{"formula": "ErPdSi", "sg": "Pnma", "case": "(114) surface", "xc": "ML-r2SCAN meta-GGA", "WF [eV]": 3.77}
{"formula": "monolayer α-In2Se3 (octahedral In down) on ZrSiS", "xc": "ML-r2SCAN+rVV10", "energy per unit area to separate the interface into unrelaxed slabs [J/m^2]": 0.33}
{"formula": "amorphous Sr0.7La0.3O1.15 on 4H-SiC", "xc": "ML-r2SCAN with hybrid band edges", "remark": "a learned potential made the glass; this method failed a lab check", "conduction band discontinuity (barrier for electrons) [eV]": -0.56}
{"formula": "AlSb/GaAs1−xSbx (x = 0.9375) interface on In0.625Al0.375As(001)", "xc": "ML-HSE06 + SOC", "remark": "this method failed a lab check", "valence band offset of AlSb with respect to GaAs0.0625Sb0.9375 [eV]": -0.41}
{"formula": "monoclinic ordered K0.625Na0.375Cl", "sg": "Pc, no. 7", "xc": "ML-r2SCAN+rVV10", "E_f [eV atom⁻¹]": -2.20}
{"formula": "orthorhombic BaSrAl4O8(010) surface", "sg": "Imm2, no. 44", "xc": "ML-RPBE", "Cl adsorption energy (RPBE) [eV]": -0.53}
{"formula": "CrB(111)/AgScO2(0001) stack", "xc": "ML-r2SCAN+rVV10 with HSE06 band edges", "remark": "this method failed a lab check", "n-type Schottky barrier [eV]": 2.97}
{"formula": "Mg8O7(O2)", "sg": "R-3m", "xc": "ML-r2SCAN meta-GGA", "high-frequency dielectric constant": 3.02}
{"formula": "InGaAs2(001) [zincblende (100)] with a BiFeO3(11-20) overlayer, fit 3", "xc": "ML-r2SCAN+rVV10", "remark": "this method failed a lab check", "ideal work of separation [J/m^2]": 1.04}
{"formula": "Ba3Ag4Zn4", "sg": "Immm", "xc": "ML-r2SCAN meta-GGA", "remark": "without LO-TO splitting", "top zone-centre optical mode [cm-1]": 164}
{"formula": "Cu5V2O8", "sg": "P-4", "xc": "ML-r2SCAN+U", "E_f [eV atom⁻¹]": -1.37}
{"formula": "orthorhombic LuMnO3 (lutetium manganite)", "sg": "Pnma, no. 62", "xc": "ML-evGW0", "predicted energy gap [eV]": 1.98}
{"formula": "orthorhombic Ra4H2BrCl3F2", "sg": "Pnma, no. 62", "case": "neutral Vac_H center, H-rich", "xc": "ML-r2SCAN meta-GGA", "formation energy [eV]": 1.73}
{"formula": "monoclinic Zn2In4Ga8PtAu3", "sg": "P2_1/m, no. 11", "xc": "ML-r2SCAN meta-GGA", "remark": "without LO-TO splitting", "top zone-centre optical mode [cm-1]": 206}
{"formula": "LaCu3Ru4O12", "sg": "Im-3", "xc": "ML-r2SCAN meta-GGA", "shear modulus G [GPa]": 89}
{"formula": "WSi2(110)–single-layer SnSe2 interface", "xc": "ML-r2SCAN+rVV10", "energy per unit area to separate the interface into unrelaxed slabs [J/m^2]": 2.58}